Approximate values from a learned model for possibly hypothetical materials (not first-principles results).

ML-r2SCAN meta-GGA run on monoclinic Ba6Au2O in P21/c finished: imaginary part of the interband dielectric function at 1 eV = 23
ML-r2SCAN meta-GGA run on LuFeN2 in Amm2 finished: imaginary part of the interband dielectric function at 1 eV = 9